Machine-learning estimates (not first-principles results).

With ML-r2SCAN+rVV10, we obtain for CuTiTaHfSbTe6 in No. 2 a free-carrier plasma frequency of 1.83 eV.

Calculations on PtAg8Ca3 in No. 160 with ML-r2SCAN yield a free-carrier plasma frequency of 4.15 eV.

With ML-r2SCAN, we obtain for Fe2Ni9Ca in No. 141 a free-carrier plasma frequency of 3.70 eV.

With ML-r2SCAN, we obtain for Al2Ta in No. 62 a free-carrier plasma frequency of 3.83 eV.

With ML-r2SCAN, we obtain for Al3Nb12Ti10B38 in No. 47 a free-carrier plasma frequency of 3.50 eV.

With ML-r2SCAN, we obtain for Ti3BaC4 in No. 65 a free-carrier plasma frequency of 3.25 eV.

Calculations on Mn2Sr2Si2P in No. 12 with ML-r2SCAN yield a free-carrier plasma frequency of 1.45 eV.

With ML-r2SCAN, we obtain for Cu2Pt5Pd4 in No. 12 a free-carrier plasma frequency of 3.82 eV.

Calculations on Mg3Sc2Y3 in No. 71 with ML-r2SCAN yield a free-carrier plasma frequency of 2.43 eV.

With ML-r2SCAN, we obtain for CRh2In2 in No. 164 a free-carrier plasma frequency of 4.81 eV.

Calculations on Bi3Sn6In2Mg in No. 2 with ML-r2SCAN+rVV10 yield a free-carrier plasma frequency of 5.39 eV.

Calculations on TiRhIrGa in I-4m2 with ML-r2SCAN yield a free-carrier plasma frequency of 4.84 eV.